Q: What does ML-r2SCAN give for Ba2RhIr3Si4 [P-4m2]?
A: The transverse sound speed is 2.39 km/s.

Q: What does ML-r2SCAN+rVV10 shifted to the HSE06 gap give for TlNbI3Br3 [R3, rhombohedral]?
A: The efficiency of an ideal solar cell 0.5 μm thick by direct absorption is 27.8 %.

Task: estimate the ML-r2SCAN result for ScRh2B3 [Cmcm, orthorhombic].
Answer: absorption of a small sphere in water (400 to 700 nm) 12.8 μm²/μm³

Q: What does ML-r2SCAN with HSE06 band edges give for MoNi4/SiGe(110) (remark: this method failed a lab check)?
A: The hole barrier is 0.31 eV.